Machine-learning estimates for possibly hypothetical materials (not simulated directly):

CaMg2S3 (2 0 -1) (C2/c) was studied in ML-r2SCAN, where its γ_surf equals 0.50 J m⁻².

Within ML-DD-RSH-CAM, interstitial Li in SrSnS3 (Pnma) (remark: further charges may be stable) is found to have a donor level (0/1+) above Ev of 1.85 eV.